Machine-learning estimates, not calculations

At the estimated HSE06 hybrid DFT level, Na substituting for Mo neighboring a Fe interstitial defect in 2H-MoS2 shows a binding energy (positive if they attract) (Na_Mo(-1) + Fe_i(+1) → Na_Mo–Fe_i(0)) of 1.98 eV.
According to surrogate r2SCAN meta-GGA, P hopping between interstitial positions in α-quartz SiO2 (charge state +5) has a migration barrier of 1.94 eV.
At the estimated HSE06 hybrid DFT level, Ni on Mg's site next to Sb on Mg's site in MgO [Fm-3m] shows a binding energy (positive if they attract) (between neutral defects) of 1.06 eV.
According to ML-estimated HSE06 hybrid DFT, Si substituting for Ce neighboring a C interstitial defect in ceria (CeO2) has a binding energy (positive if they attract) (Si_Ce(0) + C_i(+2) → Si_Ce–C_i(+2)) of 2.31 eV.
According to ML-HSE06 hybrid DFT, I hopping between interstitial positions in garnet Al5Y3O12 (charge state +1) has a migration barrier of 0.78 eV.
At the surrogate HSE06 hybrid DFT level, Ge substituting for Zn neighboring a N interstitial defect in ZnGaInO4 [P2/m, no. 10] (long-range-ordered alloy) (remark: shallow levels aren't counted) shows a transition level below conduction band (+3/+2) of 2.12 eV.
At the ML-predicted HSE06 hybrid DFT level, Ga substituting for Zr neighboring an O-on-Zr antisite defect in m-ZrO2 shows a binding energy (positive if they attract) (Ga_Zr(-1) + O_Zr(+1) → Ga_Zr–O_Zr(0)) of 0.75 eV.
At the ML-estimated HSE06 hybrid DFT level, N substituting for O neighboring a Cl interstitial defect in theta-Al2O3 (remark: shallow levels aren't counted) shows a transition level below conduction band (+1/0) of 4.63 eV.